Approximate values from a learned model (not calculations):

Sn/BAs(001); ML-DFT-r2SCAN; areal energy density of the interface: 0.48 J/m2
amorphous SiO₂/HfO₂ gate stack with 75% Pr–25% V oxide dipole layer; ML-DFT-r2SCAN (remark: a learned potential made the glass; this method failed a lab check; the HfO2 is largely crystalline); Vt shift: -0.464 V
Ni3Pt2H (R3m), (0001) surface; ML-DFT-r2SCAN; γ_surf: 1.09 J/m2
cuprite Cu₂O(110) covered by fcc Ag(100); ML-r2SCAN+rVV10 with HSE06 band edges (remark: this method failed a lab check); Schottky barrier to the conduction band: 0.97 eV
amorphous Y50Zr34Ta16 oxide; ML-r2SCAN+rVV10 (remark: a learned potential made the glass); mass density ρm: 5.91 g/cm^3
W2LiGa (P21/m); ML-DFT-r2SCAN; bulk modulus B0: 150 GPa
Pd₄Cu₂Ti₃ (001) (No. 5); an ML model of the study of adsorption in HSE06+D4 (starting from r2SCAN's structures); HSE06-D4 Ead of H: -0.74 eV
In₅P₈S₅ (No. 5); ML-DFT-r2SCAN; modulus of elasticity in shear: 17.5 GPa